Values estimated by a neural network (not simulated directly):

Within ML-r²SCAN, Y4GaFe2Cu4Rh5 (R3m) is found to have a Drude plasma energy ħΩ_p of 2.35 eV.
Hf5VSb2 (P-4m2) was studied in ML-r²SCAN, where its Drude plasma energy ħΩ_p equals 2.34 eV.
Ag5Zn8Sc4Mg4 (P-6m2) was studied in ML-r²SCAN, where its Drude plasma energy ħΩ_p equals 3.77 eV.
Pd6Sn5Ag9Ba10 (Pmmm) was studied in ML-r²SCAN, where its Drude plasma energy ħΩ_p equals 2.40 eV.
Within ML-r²SCAN, ZnCuTiZr (Pma2) is found to have a Drude plasma energy ħΩ_p of 2.61 eV.
In2Au9Eu3 (Immm) was studied in ML-r²SCAN, where its Drude plasma energy ħΩ_p equals 3.52 eV.
Within ML-r²SCAN, WCu4Au5 (Imm2) is found to have a Drude plasma energy ħΩ_p of 5.27 eV.
CrMo4Nb (R-3m) was studied in ML-r²SCAN, where its Drude plasma energy ħΩ_p equals 5.37 eV.
Pd4Bi7AlO12 (P-42m) was studied in ML-r²SCAN, where its Drude plasma energy ħΩ_p equals 1.87 eV.
NiCo2La8 (Cm) was studied in ML-r²SCAN, where its Drude plasma energy ħΩ_p equals 1.85 eV.
In2OCr (C2/c) was studied in ML-r²SCAN, where its Drude plasma energy ħΩ_p equals 3.59 eV.
Within ML-r²SCAN, FeIr7 (C2/m) is found to have a Drude plasma energy ħΩ_p of 4.56 eV.